Estimates, from a fitted model

Re: ML-estimated band gap of NaTaTe3
It's 0.32 eV.

Re: ML-estimated total thermal conductivity of GdCo4P12
It's 15.5 W/(m K).

Re: ML-estimated formation enthalpy of MgSeO4
It's -1.63 eV per atom.

Re: ML-estimated elastic constant C33 of Be0.5Sb0.5
It's 163 GPa.

Re: ML-estimated total thermal conductivity of NbSnSb
It's 13.9 W/(m K).

Re: ML-estimated band gap of Ge0.25Pb0.75Se
It's 0.20 eV.

Re: ML-estimated band gap of Mg3BN2.91C0.09
It's 2.8 eV.

Re: ML-estimated band gap of YFeTeO
It's 0.8 eV.